Machine-learning estimates.

When substitutional N on the S site (NS) in silver thiophosphate (Pmn2_1) is calculated with ML-HSE06 (remark: further charges may be stable), the transition level ε(0/-) measured from the VBM is 0.3 eV.